Neither calculated nor measured, every value below is a machine-learned model's estimate of what the named method would find. Some random noise has been added.

Checked the ML-predicted hybrid DFT (HSE06) neutral-interstitial binding energy for the Na_i defect held at a dopant-vacancy complex of composition As4V in α-Ge and got about 1.7 eV.
Note that the ML-predicted hybrid DFT (HSE06) complex binding energy (neutral pair from neutral constituents, energy cost of separating the pair) for Ga on Si's site next to Pd on Si's site in diamond cubic Si (Fd-3m) is about 0.4 eV.
The ML-predicted hybrid DFT (HSE06) value of the E_bind (neutral pair from neutral constituents, energy cost of separating the pair) for a defect pair of a Ni-on-Ge substitution and a F-on-Si substitution (Ni_Ge–F_Si) in zincblende Si0.5Ge0.5 (ordered arrangement of the alloy atoms) is about 1.47 eV.
Turning to diamond-cubic Ge containing Fe at an interstitial site attached to a vacancy with two Te on neighbouring lattice sites, the ML-predicted hybrid DFT (HSE06) interstitial detachment energy (cost of moving the added interstitial far from the cluster, all species neutral) amounts to 2.8 eV.
